Surrogate-model predictions

estimated r2SCAN+rVV10 run on ThRh3(111) [Pm-3m] with a Mo2C(010) [Pbcn] overlayer finished: separation work = 4.34 J m-2